Machine-learning estimates, not calculations

α-Al2O3, Ag-on-Al substitution directly beside interstitial H / ML-predicted HSE06 / binding energy (positive if they attract) (Ag_Al(0) + H_i(+1) → Ag_Al–H_i(+1)) 0.77 eV
BN (space group F-43m), vacancy-mediated calcium diffusion, zinc-blende, on B's site, paired with a vacancy of B, charge -4 / ML-predicted HSE06 / migration enthalpy 3.48 eV
monoclinic ZrO2, complex of a C atom occupying an O site and a Be interstitial / surrogate HSE06 / complex binding energy for total charge 0 2.2 eV
polar orthorhombic hafnium oxide (space group Pca2₁), pair made of an O vacancy and vanadium at an interstitial site / ML-estimated HSE06 hybrid DFT / pair binding energy (energy cost of separating the pair) for (V_{O}-vanadiumᵢ)•••• from V_{O}•• + vanadiumᵢ•• -0.28 eV
wurtzite AlN, complex of iron at an aluminum site and zinc in place of one aluminum atom / surrogate HSE06 / binding energy (positive if they attract) (between neutral defects) 0.34 eV
zinc-blende GaAs, one Se atom in place of a host As atom directly beside one Si atom in place of a host As atom / ML-estimated HSE06 / energy gain upon Se_As(+1) + Si_As(-1) → Se_As–Si_As(0) 0.28 eV
wurtzite GaN, Li interstitial with the O-on-N substitution as its nearest neighbour / estimated HSE06 / pair binding energy (O_N(+1) + Li_i(+1) + 2 e⁻ → O_N–Li_i(0)) -0.33 eV
C (space group Fd-3m), Bi substituting C and migrating via a C vacancy in charge state +1, diamond-cubic / estimated HSE06 / migration barrier 11.13 eV
rutile TiO2 (space group P42/mnm), one O atom in an interstitial position adjacent to Sc on the Ti sublattice / ML-estimated HSE06 / binding energy (positive if they attract) (Fermi level at mid-gap) 0.17 eV
beta-Si3N4 (space group P63/m), C on Si's site next to Zr on Si's site / surrogate HSE06 (remark: shallow levels aren't counted) / transition level above valence band (-3/-4) 5.29 eV
hafnon, HfSiO4, Al on Si's site next to As on O's site / surrogate HSE06 / binding energy (positive if they attract) (between neutral defects) 2.71 eV
3C-SiC (space group F-43m), Cl_C-Zr_Si complex / surrogate HSE06 (remark: shallow levels aren't counted) / transition level above valence band (+3/+2) 1.38 eV
diamond cubic Si (space group Fd-3m), interstitial Co next to a single Au atom replacing Si / ML-predicted HSE06 / binding energy (positive if they attract) (Fermi level at the valence band's top) 0.46 eV
cubic AlAs, Te_As-Li_i pair / ML-predicted HSE06 / binding energy associated with Te_As(+1) + Li_i(+1) + 2 e⁻ → Te_As–Li_i(0) -0.07 eV
zinc-blende SiGe, germanium in place of one silicon atom paired with an Y_Ge substitution, an ordered alloy / ML-predicted HSE06 (remark: shallow levels aren't counted) / transition level for 0/-1 relative to the VBM 0.4 eV
beta-Ga2O3 (space group C2/m), C_O-O_i pair / surrogate HSE06 / binding energy (positive if they attract) (Fermi level at mid-gap) 3.11 eV
low quartz (SiO2), single Te atom replacing O paired with substitutional Ga on the Si site at nearest-neighbour distance / ML-estimated HSE06 (remark: shallow levels aren't counted) / transition level above valence band (0/-1) 3.54 eV
quartz-type GeO2, Hf_Ge substitution paired with substitutional Mg on the Ge sublattice / surrogate HSE06 / fixed-charge binding energy for Hf_Ge(0) + Mg_Ge(-2) → Hf_Ge–Mg_Ge(-2) 0.18 eV
bixbyite Y2O3, complex of the Co interstitial and Zr on the Y sublattice at nearest-neighbour separation / estimated HSE06 / charge-conserving binding energy for Zr_Y(+1) + Co_i(+2) → Zr_Y–Co_i(+3) -0.41 eV
alpha-BeO, Ta_Be substitution paired with a H interstitial / surrogate HSE06 (remark: shallow levels aren't counted) / transition level for +1/0 relative to the VBM 5.01 eV
germanium, single Si atom replacing Ge paired with substitutional Te on the Ge site at nearest-neighbour distance / ML-estimated HSE06 / neutral complex dissociation energy -0.08 eV
cubic Sc2O3 (space group Ia-3), substitutional Zr on the Sc site and one Ga atom in place of a host Sc atom side by side / ML-HSE06 / binding energy (positive if they attract) (Ga_Sc(0) + Zr_Sc(+1) → Ga_Sc–Zr_Sc(+1)) 0.12 eV
ZnO, +2 state of the Cu interstitial, wurtzite / surrogate r2SCAN / rate-limiting migration barrier 0.53 eV
ZnSe, Ru_i in charge state 0, zinc-blende / ML-predicted r2SCAN / migration enthalpy 0.93 eV
hexagonal La2O3, Ga_La-W_La pair / ML-HSE06 / energy released by the reaction Ga_La(0) + W_La(+1) → Ga_La–W_La(+1) 0.38 eV